Properties predicted by machine learning for real and hypothetical materials.

With ML-r2SCAN+rVV10 with HSE06 band edges, we obtain for Si on Ga's site in CaLa2Ga2H2Se6 (space group P1) (remark: further charges may be stable) a donor level (+1/0) above Ev of 2.4 eV.